Estimated by a model fitted to DFT

ML-estimated r²SCAN+rVV10 predicts that V(110) on SrO(001) (rock salt structure) (remark: this method failed a lab check: a work of adhesion's change between two substrates) has a work of separation of 1.3 J/m².
ML-estimated r²SCAN+rVV10 gives a cubic Ir(110)/spinel ZnCr2O4(100) stack (remark: this method failed a lab check: work of separation) a work of separation of 2.28 J/m².
ML-estimated r²SCAN+rVV10 predicts that Sr(111) on ZrN(110) (rock salt structure) (remark: this method has passed no lab check, and failed one on pairs that react) has a work of separation of 1.94 J/m².
ML-estimated r²SCAN+rVV10 gives a CsCl-type SmRh(110)/rhombohedral Pt2Te3(0001) stack a work of separation of 1.62 J/m².
ML-estimated r²SCAN+rVV10 gives a cubic CdS(110)/orthorhombic V2MoO8(010) stack a work of separation of 0.69 J/m².
ML-estimated r²SCAN+rVV10 predicts that Im-3m W(100) on P63/mmc RhTe(10-10) has a work of separation of 3.55 J/m².
ML-estimated r²SCAN+rVV10 predicts that Cmcm HfSi2(010) on F-43m CdSe(110) (remark: this method failed a lab check: work of separation) has a work of separation of 1.51 J/m².
ML-estimated r²SCAN+rVV10 predicts that a hexagonal Mg(0001)/tetragonal PrOI(001) stack (remark: this method failed a lab check: work of separation) has a work of separation of 0.16 J/m².
ML-estimated r²SCAN+rVV10 predicts that a rhombohedral RbLuO2(10-14)/cubic AlP(111)A stack has a work of separation of 1.18 J/m².
ML-estimated r²SCAN+rVV10 gives a cubic Ca(111)/cubic AlAs(110) stack (remark: this method failed a lab check: work of separation) a work of separation of 1.46 J/m².
ML-estimated r²SCAN+rVV10 predicts that a cubic SiGe(110)/orthorhombic Bi2SiO5(110) stack has a work of separation of 1.48 J/m².
ML-estimated r²SCAN+rVV10 gives a monoclinic MoO2(100)/rhombohedral KLaTe2(0001) stack (remark: this method failed a lab check: work of separation) a work of separation of 0.29 J/m².
ML-estimated r²SCAN+rVV10 predicts that P4/nmm Ba2OTe(001) on Fm-3m BaO(100) has a work of separation of 0.32 J/m².
ML-estimated r²SCAN+rVV10 predicts that a trigonal Ni2In3(10-10)/cubic PrB6(111) stack has a work of separation of 1.83 J/m².
ML-estimated r²SCAN+rVV10 predicts that a body-centered tetragonal In(001)/monoclinic Te2O5(001) stack (remark: this method failed a lab check: work of separation) has a work of separation of 0.84 J/m².
ML-estimated r²SCAN+rVV10 predicts that a tetragonal Zr2Ni(110)/cubic LaB6(111) stack has a work of separation of 2.99 J/m².